Surrogate-model predictions for real and hypothetical materials (not first-principles results).

Calculations on tetragonal TaRh4Cu4As4 (tantalum rhodium copper arsenide) (space group I4/m, tetragonal) with ML-r2SCAN meta-GGA yield a reflectance (450 nm) of 48.8 %.
With ML-r2SCAN meta-GGA, we obtain for Sm7Co2Zn2 (space group Cmmm) a reflectance (450 nm) of 54.4 %.
Calculations on orthorhombic Sr2PdAuIn4 intermetallic (space group Amm2, orthorhombic) with ML-r2SCAN meta-GGA yield a reflectance (450 nm) of 57.3 %.
Calculations on Y6BiP2Te3 (space group C2/m) with ML-r2SCAN+rVV10 yield a reflectance (450 nm) of 31.0 %.
Calculations on orthorhombic LaScZn10 intermetallic (space group Pmmm, orthorhombic) with ML-r2SCAN meta-GGA yield a reflectance (450 nm) of 57.9 %.
With ML-r2SCAN meta-GGA, we obtain for Ba2Hg4Ge3As (space group Amm2) a reflectance (450 nm) of 52.4 %.
With ML-r2SCAN meta-GGA, we obtain for rhombohedral Ni3Al2Te2 (nickel aluminum telluride) (space group R-3m, rhombohedral) a reflectance (450 nm) of 42.6 %.
Calculations on orthorhombic Ba2NiZn intermetallic (space group Amm2, orthorhombic) with ML-r2SCAN meta-GGA yield a reflectance (450 nm) of 51.6 %.
Calculations on orthorhombic LaNiCu2 intermetallic (space group Cmcm, orthorhombic) with ML-r2SCAN meta-GGA yield a reflectance (450 nm) of 52.9 %.
Calculations on tetragonal La2Au3TaAl4 intermetallic (space group P-4m2, tetragonal) with ML-r2SCAN meta-GGA yield a reflectance (450 nm) of 51.7 %.
Calculations on YSr3Al8 (space group R3m) with ML-r2SCAN meta-GGA yield a reflectance (450 nm) of 56.9 %.
With ML-r2SCAN meta-GGA, we obtain for tetragonal Co15RhSi6Zr (space group P-42m, tetragonal) a reflectance (450 nm) of 51.3 %.
Calculations on trigonal Au4In8Ir3La3Zr3 (space group P-3m1, trigonal) with ML-r2SCAN meta-GGA yield a reflectance (450 nm) of 49.3 %.
With ML-r2SCAN meta-GGA, we obtain for orthorhombic Ba3Pt5 intermetallic (space group Cmcm, orthorhombic) a reflectance (450 nm) of 44.6 %.
With ML-r2SCAN meta-GGA, we obtain for trigonal Ba2Ca14Sb4Sr10Ti3 (space group P-3m1, trigonal) a reflectance (450 nm) of 40.8 %.
With ML-r2SCAN meta-GGA, we obtain for Zr3Co2(CN)2N (space group I4/mmm) a reflectance (450 nm) of 39.6 %.
Calculations on SrZn (space group Pnma) with ML-r2SCAN meta-GGA yield a reflectance (450 nm) of 54.7 %.
With ML-r2SCAN+rVV10, we obtain for monoclinic Y2NbS4 (yttrium niobium sulfide) (space group P21/m, monoclinic) a reflectance (450 nm) of 27.2 %.
Calculations on tetragonal CaBa2YRu intermetallic (space group P4/mmm, tetragonal) with ML-r2SCAN meta-GGA yield a reflectance (450 nm) of 49.0 %.
Calculations on hexagonal Al2AuC2La2Y (space group P-6m2, hexagonal) with ML-r2SCAN meta-GGA yield a reflectance (450 nm) of 42.0 %.
With ML-r2SCAN meta-GGA, we obtain for orthorhombic Sc2SnSe (scandium tin selenide) (space group Pmmn, orthorhombic) a reflectance (450 nm) of 42.7 %.
Calculations on tetragonal HfNi4Sb2 (hafnium nickel antimonide) (space group P42/mnm, tetragonal) with ML-r2SCAN meta-GGA yield a reflectance (450 nm) of 43.9 %.
With ML-r2SCAN meta-GGA, we obtain for cubic Rh2PdSe4 (rhodium palladium selenide) (space group Fd-3m, cubic) a reflectance (450 nm) of 47.9 %.
Calculations on TbRhPd (space group Pnma) with ML-r2SCAN meta-GGA yield a reflectance (450 nm) of 52.9 %.
Calculations on cubic TaPtCuAl intermetallic (space group F-43m, cubic) with ML-r2SCAN meta-GGA yield a reflectance (450 nm) of 44.0 %.
With ML-r2SCAN meta-GGA, we obtain for monoclinic YMg11Bi intermetallic (space group C2/m, monoclinic) a reflectance (450 nm) of 76.2 %.
Calculations on tetragonal Zr8Ni intermetallic (space group I4/mmm, tetragonal) with ML-r2SCAN meta-GGA yield a reflectance (450 nm) of 55.2 %.
Calculations on Ta2MoCo (space group P4/mmm) with ML-r2SCAN meta-GGA yield a reflectance (450 nm) of 56.2 %.
Calculations on monoclinic RuIn2 intermetallic (space group P21/c, monoclinic) with ML-r2SCAN+rVV10 yield a reflectance (450 nm) of 44.8 %.
With ML-r2SCAN meta-GGA, we obtain for tetragonal Hf2VIn intermetallic (space group P4/mmm, tetragonal) a reflectance (450 nm) of 51.1 %.
Calculations on orthorhombic La2In4PdPt intermetallic (space group Amm2, orthorhombic) with ML-r2SCAN meta-GGA yield a reflectance (450 nm) of 52.1 %.
Calculations on Ag7MnF12 (space group P-1) with ML-r2SCAN+U yield a reflectance (450 nm) of 10.7 %.